Values estimated by a neural network:

Compound, Theory, Remark, W_sep [J m⁻²]
bilayer YI3, ML-r2SCAN+rVV10, this method failed a lab check, 0.171
bilayer MnPS3, ML-r2SCAN+rVV10, this method failed a lab check, 0.247
V2CS2 homobilayer, ML-r2SCAN+rVV10, this method failed a lab check, 0.401
bilayer NbIrI, ML-r2SCAN+rVV10, this method failed a lab check, 0.327
Hf2PSe2 homobilayer, ML-r2SCAN+rVV10, this method failed a lab check, 0.340
bilayer ZrSeO3(H2O), ML-r2SCAN+rVV10, this method failed a lab check, 0.388
GeSb2 homobilayer, ML-r2SCAN+rVV10, this method failed a lab check, 0.351
bilayer ThLaTe6, ML-r2SCAN+rVV10, this method failed a lab check, 0.364
AlO homobilayer, ML-r2SCAN+rVV10, this method failed a lab check, 0.301
WS2 homobilayer, ML-r2SCAN+rVV10, this method failed a lab check, 0.344
MnBr2 homobilayer, ML-r2SCAN+rVV10, this method failed a lab check, 0.195
MgBr2 homobilayer, ML-r2SCAN+rVV10, this method failed a lab check, 0.175